crystal & method & remark & formation energy per atom (ΔE_f) [eV per atom] \\
\hline
amorphous Si49Ti42Ta9 oxide & ML-r2SCAN & a learned potential made the glass & -2.94 \\
amorphous Si17.9Al10.8Y8.6O58.3N4.4 & ML-r2SCAN & a learned potential made the glass & -3.03 \\
amorphous Mg24.3Si7.5Al6.3Ta3.8O58.2 & ML-r2SCAN & a learned potential made the glass & -2.95 \\
amorphous gallium-germanium-tellurium-selenium (13 at.% Ga, 6 at.% Ge, 8 at.% Te and 73 at.% Se) & ML-r2SCAN+D3 & a learned potential made the glass & -0.16 \\
amorphous Si19.1Zn14.5Al5.5O60.9 & ML-r2SCAN & a learned potential made the glass & -2.64 \\
amorphous Si82Ti18 oxide & ML-r2SCAN & a learned potential made the glass & -2.94 \\
amorphous La59Si33Ti8 oxynitride with 10% N & ML-r2SCAN & a learned potential made the glass & -3.25 \\
amorphous Si21S79 & ML-r2SCAN+D3 & a learned potential made the glass & -0.38 \\
amorphous Ta50As50 oxynitride with 39% N & ML-r2SCAN & a learned potential made the glass & -1.75 \\
amorphous Ge13Si7Ga8Se72 & ML-r2SCAN+D3 & a learned potential made the glass & -0.25 \\
amorphous silicon-arsenic-antimony-sulfur (11 at.% Si, 13 at.% As, 55 at.% Sb and 21 at.% S) & ML-r2SCAN+D3 & a learned potential made the glass & -0.08 \\
amorphous As38Ge7Se55 & ML-r2SCAN+D3 & a learned potential made the glass & -0.05 \\
amorphous germanium-tellurium-selenium (35 at.% Ge, 22 at.% Te and 43 at.% Se) & ML-r2SCAN+D3 & a learned potential made the glass & -0.09 \\
amorphous Al23.1Ga12Mg6.2O58.8 & ML-r2SCAN & a learned potential made the glass & -2.81 \\
amorphous Ga53Y37Ti10 oxynitride with 10% N & ML-r2SCAN & a learned potential made the glass & -2.71 \\
amorphous As41Si8Sb10Te29Se12 & ML-r2SCAN+D3 & a learned potential made the glass & 0.04 \\